Neural-network predictions for possibly hypothetical materials (not calculations):

ML-r2SCAN gives the (100) facet of CeMoGe (space group Pnma, no. 62) a surface energy per unit area of 1.5 J/m^2.